Within ML-r²SCAN, LiSmIn2 in Cmcm is found to have a total density of states (TDOS) at E_F of 0.356 per eV per atom.